Output of a DFT surrogate (not first-principles results).

TaRh2Ge in I4/mmm
functional: ML-r2SCAN meta-GGA
bulk resistivity × electron mean free path: 13.4 ×10⁻¹⁶ Ω m²

Fe3Zn7 in C2/m
functional: ML-r2SCAN meta-GGA
bulk resistivity × electron mean free path: 13.0 ×10⁻¹⁶ Ω m²

Y7TaGe24Ir4 in Immm
functional: ML-r2SCAN meta-GGA
bulk resistivity × electron mean free path: 29.9 ×10⁻¹⁶ Ω m²

CaCoIrAs2 in I-4m2
functional: ML-r2SCAN meta-GGA
bulk resistivity × electron mean free path: 23.1 ×10⁻¹⁶ Ω m²

Ag6GaPt in R-3m
functional: ML-r2SCAN meta-GGA
bulk resistivity × electron mean free path: 11.5 ×10⁻¹⁶ Ω m²

Pr5Mg4Pd in P4/mmm
functional: ML-r2SCAN meta-GGA
bulk resistivity × electron mean free path: 22.8 ×10⁻¹⁶ Ω m²

Cu2PtMg6 in P-62m
functional: ML-r2SCAN meta-GGA
bulk resistivity × electron mean free path: 12.7 ×10⁻¹⁶ Ω m²

Rh3Os20MnTa24 in Immm
functional: ML-r2SCAN meta-GGA
bulk resistivity × electron mean free path: 15.7 ×10⁻¹⁶ Ω m²

Sn2La6Te3S in C2/m
functional: ML-r²SCAN+rVV10
bulk resistivity × electron mean free path: 33.0 ×10⁻¹⁶ Ω m²

Mo2CoPd8 in C2/m
functional: ML-r2SCAN meta-GGA
bulk resistivity × electron mean free path: 17.3 ×10⁻¹⁶ Ω m²

PdZr2C in P63/mmc
functional: ML-r2SCAN meta-GGA
bulk resistivity × electron mean free path: 13.7 ×10⁻¹⁶ Ω m²

La2ZrRh3 in P-3m1
functional: ML-r2SCAN meta-GGA
bulk resistivity × electron mean free path: 15.5 ×10⁻¹⁶ Ω m²

HfTi3Ge4 in Pm
functional: ML-r2SCAN meta-GGA
bulk resistivity × electron mean free path: 40.3 ×10⁻¹⁶ Ω m²

AlPd9Ga2 in P-4m2
functional: ML-r2SCAN meta-GGA
bulk resistivity × electron mean free path: 10.8 ×10⁻¹⁶ Ω m²

InNi2Sc2 in P4/mbm
functional: ML-r2SCAN meta-GGA
bulk resistivity × electron mean free path: 14.2 ×10⁻¹⁶ Ω m²

Sr8Ca13Al2Si3Ag9 in P-62m
functional: ML-r2SCAN meta-GGA
bulk resistivity × electron mean free path: 41.6 ×10⁻¹⁶ Ω m²

Ga5Cu6Sc3 in Immm
functional: ML-r2SCAN meta-GGA
bulk resistivity × electron mean free path: 14.6 ×10⁻¹⁶ Ω m²

Al10Ca3Sr3 in Pm
functional: ML-r2SCAN meta-GGA
bulk resistivity × electron mean free path: 31.2 ×10⁻¹⁶ Ω m²

Cr5Sr7Na3C18S14 in C2/m
functional: ML-r2SCAN meta-GGA
bulk resistivity × electron mean free path: 163 ×10⁻¹⁶ Ω m²

In5ZnY6 in P-3m1
functional: ML-r2SCAN meta-GGA
bulk resistivity × electron mean free path: 26.2 ×10⁻¹⁶ Ω m²

AlNi2La in P63/mmc
functional: ML-r2SCAN meta-GGA
bulk resistivity × electron mean free path: 12.2 ×10⁻¹⁶ Ω m²

Zr2Zn5Sn2Sb2Ir9 in P-43m
functional: ML-r2SCAN meta-GGA
bulk resistivity × electron mean free path: 20.6 ×10⁻¹⁶ Ω m²

Sn3Pd2Sr in I-4m2
functional: ML-r2SCAN meta-GGA
bulk resistivity × electron mean free path: 18.9 ×10⁻¹⁶ Ω m²

IrCa2GeSi2 in P2/m
functional: ML-r2SCAN meta-GGA
bulk resistivity × electron mean free path: 23.1 ×10⁻¹⁶ Ω m²